# Values estimated by a neural network for materials that may not exist (not first-principles results)

## NiLa2 (P6/mmm)
ML-r2SCAN+rVV10 results
bulk modulus: 39.3 GPa

## 1L-MoTe2 on an Au(111) electrode
ML-r2SCAN+rVV10 with HSE06 band edges results
remark: this method failed a lab check
electron barrier: 0.62 eV

## amorphous Sn44Si43Al13 oxide
ML-r2SCAN+rVV10 results
remark: a learned potential made the glass
Young's modulus: 88 GPa

## Mg(10-11) on a hexagonal Co(10-10) substrate
ML-r2SCAN+rVV10 results
remark: this method failed a lab check
work of separation: 2.80 J/m²